compound & symmetry & system & method & formation enthalpy [eV] \\
\hline
Sc2RhAl & P4/mmm & neutral Sc vacancy, Sc-rich & ML-DFT-r2SCAN & 1.84 \\
NaAl$_8$BC$_8$ & C2/m & neutral vacancy on the Al sublattice, Al-rich conditions & ML-DFT-r2SCAN & 3.75 \\
Lu3Ga3C & Fd-3m & neutral Lu vacancy, Lu-rich & ML-DFT-r2SCAN & 3.19 \\
Mg3ZnTe4 & P-43m & neutral Mg vacancy, Mg-rich & ML-r2SCAN+rVV10 & 4.30 \\